Estimated by a model fitted to DFT

Ti2AlN (0001) [P63/mmc]/Co2B (211) [I4/mcm] interface by ML-estimated r2SCAN+rVV10 -> W_sep 5.46 J/m2
HoS (100) [Fm-3m]/HfW2 (110) [Fd-3m] interface by ML-estimated r2SCAN+rVV10 -> W_sep 2.55 J/m2
NbN (10-10) [P-6m2]/NiAs (10-11) [P63/mmc] interface by ML-estimated r2SCAN+rVV10 -> W_sep 1.72 J/m2
Ag2SO4 (001) [Fddd]/SrGeTeO6 (0001) [P312] interface by ML-estimated r2SCAN+rVV10 -> W_sep 0.61 J/m2
P63/mmc Ti2AlC(0001) on Fd-3m Si(100) by ML-estimated r2SCAN+rVV10 (remark: this method failed a lab check: work of separation) -> W_sep 3.84 J/m2
AuSn (10-11) [P63/mmc]/TaNi2 (110) [I4/mmm] interface by ML-estimated r2SCAN+rVV10 -> W_sep 2.76 J/m2
Ag2BaSnSe4 (001) [I222]/RbHgF3 (100) [Pm-3m] interface by ML-estimated r2SCAN+rVV10 -> W_sep 1.06 J/m2
Fm-3m Au(111) on Cmcm Ta3N5(001) by ML-estimated r2SCAN+rVV10 (remark: this method failed a lab check: work of separation) -> W_sep 1.31 J/m2
ZnWO4 (110) [P2/c]/Ac2O3 (0001) [P-3m1] interface by ML-estimated r2SCAN+rVV10 -> W_sep 1.88 J/m2
Fe (110)/WSi2 (110) stack by ML-estimated r2SCAN+rVV10 (remark: this method has passed no lab check, and failed one on pairs that react) -> W_sep 4.62 J/m2
Nb2GaC (10-10) [P63/mmc]/CdTe (100) [F-43m] interface by ML-estimated r2SCAN+rVV10 (remark: this method failed a lab check: work of separation) -> W_sep 0.92 J/m2
Ti2O (0001) [P-3m1]/HfZrO4 (10-2) [P21] [ferroelectric hafnia (210)] interface by ML-estimated r2SCAN+rVV10 (remark: this method failed a lab check: work of separation) -> W_sep 2.74 J/m2
Y2C (10-14) [R-3m]/SrSiO3 (11-1) [C2/c] interface by ML-estimated r2SCAN+rVV10 (remark: this method failed a lab check: work of separation) -> W_sep 0.95 J/m2
Cs2S3 (010) [Cmc21]/TiO2 (112) [I41/amd] interface by ML-estimated r2SCAN+rVV10 -> W_sep 0.37 J/m2
CaCd2P2 (0001) [P-3m1]/ZrO2 (101) [P42/nmc] interface by ML-estimated r2SCAN+rVV10 -> W_sep 0.69 J/m2
P41212 TeO2(101) on F-43m GaN(110) by ML-estimated r2SCAN+rVV10 -> W_sep 1.17 J/m2
Pm-3n Mo3Ge(100) on P-3m1 Pd3P2S8(0001) by ML-estimated r2SCAN+rVV10 (remark: this method failed a lab check: work of separation) -> W_sep 2.14 J/m2
Ti3SiC2 (0001) [P63/mmc]/KI (100) [Fm-3m] interface by ML-estimated r2SCAN+rVV10 (remark: this method failed a lab check: work of separation) -> W_sep 0.57 J/m2
ZrC (100) [Fm-3m]/TiAlN2 (110) [P4/mmm] [rock salt (100)] interface by ML-estimated r2SCAN+rVV10 -> W_sep 1.53 J/m2
Pm-3m TaIr3(111) on I4/mmm Mn2Au(001) by ML-estimated r2SCAN+rVV10 -> W_sep 4.11 J/m2
Fm-3m Al(111) on R3c Ag3AsSe3(11-20) by ML-estimated r2SCAN+rVV10 (remark: this method failed a lab check: work of separation) -> W_sep 1.19 J/m2
RuO2 (100) [P42/mnm]/BaSe (100) [Fm-3m] interface by ML-estimated r2SCAN+rVV10 (remark: this method failed a lab check: work of separation) -> W_sep 0.88 J/m2
Ti9Se2 (010) [Pbam]/ZrO2 (11-1) [P21/c] interface by ML-estimated r2SCAN+rVV10 (remark: this method failed a lab check: work of separation) -> W_sep 2.12 J/m2
Sm2O2Te (101) [I4/mmm]/AlP (111)B [F-43m] interface by ML-estimated r2SCAN+rVV10 -> W_sep 0.7 J/m2
Pm-3n Nb3Pt(110) on P-62m Yb3Si5(10-11) by ML-estimated r2SCAN+rVV10 -> W_sep 3.68 J/m2
I41/amd Sn(100) on Pm-3m SrHg(111) by ML-estimated r2SCAN+rVV10 -> W_sep 1.38 J/m2
Rh (100) [Fm-3m]/HfZrO4 (110) [P-1] [baddeleyite (110)] interface by ML-estimated r2SCAN+rVV10 (remark: this method failed a lab check: work of separation) -> W_sep 1.81 J/m2
TiRu (111) [Pm-3m]/HoTl (100) [Pm-3m] interface by ML-estimated r2SCAN+rVV10 -> W_sep 3.96 J/m2
RuAl (110) [Pm-3m]/ZrTe (10-10) [P-6m2] interface by ML-estimated r2SCAN+rVV10 -> W_sep 1.52 J/m2
YGe (010) [Cmcm]/BaTi2O5 (10-1) [C2] interface by ML-estimated r2SCAN+rVV10 (remark: this method failed a lab check: work of separation) -> W_sep 1.56 J/m2
Co2MnAl (110) [Fm-3m]/TiIr3 (110) [Pm-3m] interface by ML-estimated r2SCAN+rVV10 -> W_sep 5.13 J/m2
P6/mmm ZrB2(0001) on Cmcm YGe(001) by ML-estimated r2SCAN+rVV10 -> W_sep 3.04 J/m2